Machine-learning estimates, not calculations

ML-estimated DFT-HSE06 gives B on Hf's site next to Si on Hf's site in monoclinic HfO2 (P21/c) (remark: shallow levels aren't counted) a (+1/0) level relative to the valence band maximum of 0.87 eV.